These calculated values have been blurred a little, so none is exact

Q: What does approximate r2SCAN give for La diffusing interstitially in bixbyite Sc₂O₃ in Ia3̄ (q=+3)?
A: The energy barrier for three-dimensional migration is 2.71 eV.

Task: estimate the approximate HSE06 result for Mn migration by the interstitial mechanism in HfO2 in P21/c (monoclinic, charge +3, unpaired electrons: 4).
Answer: migration barrier in the (1 0 0) plane 2.93 eV

Q: What does approximate HSE06 give for V_Ti-mediated Y_Ti diffusion in rutile TiO₂ in P4₂/mnm (q=-5) (remark: The guest and the vacancy have formal charges of one sign, so they may repel, and be kept together only by the definition)?
A: The ΔEm ([0 0 1] direction) is 1.9 eV.

Q: What does approximate r2SCAN give for Ga diffusing interstitially in wurtzite BeO in P6₃mc (q=+3)?
A: The migration barrier in the (0 0 1) plane is 1.99 eV.

Q: What does approximate HSE06 give for Ni migration by the vacancy mechanism in MgO in Fm-3m (rock-salt, on Mg's site, paired with a vacancy of Mg, charge -2, unpaired electrons: 2)?
A: The energy barrier for three-dimensional migration is 2.06 eV.

Q: What does approximate HSE06 give for H diffusing interstitially in CdTe (q=-1)?
A: The energy barrier for three-dimensional migration is 0.84 eV.

Q: What does approximate r2SCAN give for Cr diffusing interstitially in Ge (q=+1, unpaired electrons: 5)?
A: The energy barrier for three-dimensional migration is 0.71 eV.

Q: What does approximate r2SCAN give for Sb migration by the interstitial mechanism in Ga2O3 in C2/m (β-phase, charge +5) (remark: r2SCAN's barrier changed by +0.42 eV from the smaller supercell to the larger, so it may not be converged in the cell's size; In r2SCAN a form with the displaced host atom further from the guest, or the host further rearranged, lies up to 0.7 eV below the lowest compact form; The r2SCAN search in 90 sites also met a path whose top is at only about 1.3 eV)?
A: The ΔEm ([0 0 1] direction) is 1.83 eV.

Q: What does approximate r2SCAN give for Sc migration by the vacancy mechanism in La2O3 in P-3m1 (hexagonal, on La's site, paired with a vacancy of La, charge -3)?
A: The migration barrier in the (0 0 1) plane is 1.86 eV.

Task: estimate the approximate r2SCAN result for Ta diffusing interstitially in Si (q=+1, unpaired electrons: 2).
Answer: energy barrier for three-dimensional migration 2.83 eV

Task: estimate the approximate HSE06 result for V_Si-mediated B_Si diffusion in 3C-SiC in F4̄3m (q=0, unpaired electrons: 1).
Answer: energy barrier for three-dimensional migration 7.59 eV

Task: estimate the approximate r2SCAN result for V_Ag-mediated W_Ag diffusion in Ag (remark: The lowest form has the vacancy as far from the guest as the definition allows, so they may repel, and be kept together only by the definition).
Answer: energy barrier for three-dimensional migration 1.15 eV

Task: estimate the approximate r2SCAN result for Cl diffusing interstitially in GaP (q=+1).
Answer: energy barrier for three-dimensional migration 1.44 eV

Task: estimate the approximate HSE06 result for Ga migration by the interstitial mechanism in Cu2O in Pn-3m (cuprite, charge +1).
Answer: energy barrier for three-dimensional migration 0.49 eV

Q: What does approximate r2SCAN give for Co diffusing interstitially in rhombohedral LiTaO₃ in R3c (q=+1, unpaired electrons: 2)?
A: The migration barrier in the (0 0 1) plane is 1.12 eV.

Q: What does approximate HSE06 give for La diffusing interstitially in β-Si₃N₄ in P6₃/m (q=+3)?
A: The ΔEm ([0 0 1] direction) is 0.21 eV.

Task: estimate the approximate HSE06 result for Ag diffusing interstitially in rhombohedral LaAlO₃ in R3̄c (q=+2, unpaired electrons: 1).
Answer: energy barrier for three-dimensional migration 1.35 eV

Q: What does approximate HSE06 give for V_Ga-mediated B_Ga diffusion in GaN (q=-3)?
A: The energy barrier for three-dimensional migration is 2.33 eV.